According to ML-r²SCAN, CoAl31O48 (space group P2_1/m, No. 11) (remark: without LO-TO splitting) has a highest zone-center phonon frequency of 902 cm⁻¹. At the ML-r²SCAN+rVV10 level, a-(B2O3)0.66(In2O3)0.34 (remark: a learned potential made the glass) shows a density of 4.0 g/cm³.